Predictions of a model fitted to DFT.

When Sr2AgZnF8 (P-1) is calculated with ML-r²SCAN, the hole effective mass mh* is 15.6 m_e.
We ran an ML model of a dielectric-dependent hybrid+SOC on a LaAlO3/SrZrO3 heterostructure (substrate: KTa0.25Nb0.75O3(001)) (remark: this method failed a lab check) and found that its valence band offset of the first layer with respect to the second layer is 0.56 eV.
When non-crystalline Zn0.52Sn0.28In0.14Hf0.06O1.41 is calculated with ML-r²SCAN (remark: a learned potential made the glass), the static dielectric constant ε0 is 15.2.
When Fd-3m PrPt2(110) on F-43m GaP(110) is calculated with ML-r²SCAN+rVV10 with HSE06 band edges (remark: this method failed a lab check; 4f levels left out), the n-SBH is 1.30 eV.
We ran ML-r²SCAN with HSE06 band edges on a Hf5Si3/AlGaN2(10-10) Schottky contact (remark: this method failed a lab check) and found that its n-SBH is 1.45 eV.
We ran an ML model of the study of adsorption in HSE06 (starting from r²SCAN's structures) on NaLiCdO2(11-20) surface (P3m1) and found that its adsorption energy E_ads of OH calculated with the HSE06 hybrid functional is 1.14 eV.
When Sc2Ni3Ge (R-3m) is calculated with ML-r²SCAN, the enthalpy of formation is -0.61 eV per atom.
When an Y3Au2/AlGaN2(10-10) Schottky contact is calculated with ML-r²SCAN with HSE06 band edges (remark: this method failed a lab check), the n-SBH is 1.78 eV.
We ran ML-r²SCAN on non-crystalline AlHfSiOxNy (Al:Hf:Si = 62:20:18, O:N = 89:11) (remark: a learned potential made the glass) and found that its static dielectric constant ε0 is 10.0.
We ran ML-r²SCAN+rVV10 with HSE06 band edges on the InSe(0001) [P-6m2]/AgGaS2(101) interface and found that its valence band offset of the film with respect to the substrate is 0.26 eV.
When Er36V4InAg2Os21Rh (R-3m) is calculated with ML-r²SCAN, the rigidity modulus is 48.1 GPa.
When Ca8Y7ScTi8In8O48 (P-1) is calculated with ML-r²SCAN, the ε∞ (r2SCAN) is 4.61.
We ran ML-r²SCAN on non-crystalline Al0.56Zr0.31Si0.13O1.72 (remark: a learned potential made the glass) and found that its static dielectric constant ε0 is 11.9.
When amorphous Si80Mg20 oxynitride with 8% N is calculated with ML-r²SCAN+rVV10 (remark: a learned potential made the glass), the volumetric mass density is 2.48 g cm⁻³.
We ran ML-r²SCAN on a learned potential's paths on selenium diffusion via vacancies in U9Ta2W2Se (P-42m) (path: the easiest) and found that its migration energy barrier is 3.39 eV.
We ran ML-r²SCAN on TaGe2(100) surface (Pnma) and found that its surface formation energy is 1.59 J/m².
We ran ML-HSE on InIrBr6 (C2) and found that its predicted energy gap is 3.03 eV.
When the (110) surface of Nb3AsSe5O5 (Fddd) (from the bulk band edges) is calculated with ML-r²SCAN+rVV10, the E_vac − E_VBM is 5.79 eV.
We ran ML-r²SCAN+D4 on WTeS (P-3m1) and found that its average lattice thermal conductivity κL at 300 K without isotope scattering (Boltzmann transport equation, r2SCAN) is 39 W/(m·K).
When the (21-30) surface of MgBe13S14 (P3) is calculated with ML-r²SCAN, the surface formation energy is 0.61 J/m².
We ran ML-r²SCAN+rVV10 on paired Sr-on-Sb and Sb-on-Sr antisites in SrSb2Li4 (R3m) (charge: 0) and found that its E_f (close antisite pair) is 5.71 eV.
When a La0.5Y0.5Al0.25In0.75O3/YScO3 heterostructure (substrate: BaHf0.25Ti0.75O3(001)) is calculated with an ML model of a dielectric-dependent hybrid+SOC (remark: this method failed a lab check), the conduction band offset of the second layer with respect to the first layer is 1.26 eV.
We ran ML-r²SCAN+rVV10 on Nb3Au(100) on top of KZnF3(100), fit 2 (remark: this method failed a lab check) and found that its work per unit area to separate the interface into two free surfaces is 1.98 J/m².
We ran ML-r²SCAN+rVV10 on CuAu(101) on LiGaO2(010) (β-NaFeO2 structure) (remark: this method failed a lab check) and found that its reversible work per unit area to separate the interface into two free surfaces is 1.11 J/m².
We ran ML-r²SCAN+rVV10 on Pb(001) in contact with CaCO3(10−14) (calcite structure) (remark: this method failed a lab check) and found that its reversible work per unit area to separate the interface into two free surfaces is 0.30 J/m².
We ran ML-r²SCAN+U on Co2HfSnO6(11-20) surface (R3) (from the bulk band edges) and found that its E_vac − E_VBM is 6.80 eV.
We ran ML-r²SCAN with hybrid band edges on the a-Zn0.7Al0.3O1.15/4H-SiC heterojunction (remark: a learned potential made the glass; this method failed a lab check) and found that its conduction band offset of the insulator with respect to the semiconductor is -1.09 eV.
We ran ML-r²SCAN+rVV10 with HSE06 band edges on P4/nmm LaOCl(001) on R-3m RbYS2(0001) and found that its valence band offset of the film with respect to the substrate is -4.85 eV.
We ran ML-r²SCAN on amorphous SiO2/HfO2 with a mixed-oxide dipole layer (75% Mo, 25% Sm) (remark: a learned potential made the glass; this method failed a lab check; the HfO2 is largely crystalline) and found that its ΔVt is -0.301 V.
We ran ML-HSE06+SOC on an InGaP (50% In)/AlAsSb (25% Sb) heterostructure (substrate: In0.25Ga0.75As(001)) (remark: this method failed a lab check) and found that its conduction band offset of the second layer with respect to the first layer is 0.12 eV.
We ran ML-r²SCAN on Fe2CoPt (Pmmn) and found that its plasma frequency ωp is 5.44 eV.
When SrAl2SiO6 (R-3m) (T = 300 K) is calculated with ML-r²SCAN, the κL (isotopically pure) is 9.3 W/(m·K).